Estimates for ideal, clean interfaces

Compound, Method, Remark, Interfacial work of separation [J/m²]
TiAl3-type NbGa3(112)/orthorhombic SnS(100) interface, estimated r2SCAN+rVV10, this method failed a lab check: work of separation, 0.7
CuPd(110) on Ta-ended Ta2N(10−11) (ε-Fe2N structure), estimated r2SCAN+rVV10, "this method has passed no lab check, and failed one on pairs that react", 4.5
hexagonal NiSb(10-10)/rhombohedral NaYS2(0001) interface, estimated r2SCAN+rVV10, this method failed a lab check: work of separation, 0.4
hexagonal NbSi2(10-10)/cubic RbBr(100) interface, estimated r2SCAN+rVV10, this method failed a lab check: work of separation, 0.7